non-crystalline V–As–Te (4 at.% V, 88 at.% As and 8 at.% Te) by ML-r2SCAN with HSE06's shift (remark: a learned potential made the glass; this method failed a lab check) -> predicted Tauc-plot optical bandgap 0.80 eV
PtTe2 contact to ML GaSe by ML-r2SCAN+rVV10 with HSE06 band edges (remark: this method failed a lab check) -> electron injection barrier 0.98 eV